Machine-learning estimates for possibly hypothetical materials (not calculations):

ML-r2SCAN run on molybdenum containing dissolved zirconium at 850 kelvin finished: Gibbs energy of GB segregation = -0.59 eV
ML-r2SCAN+rVV10 with HSE06 band edges run on aluminum(001) on potassium bromide (110) finished: Φ_Bn = 2.43 eV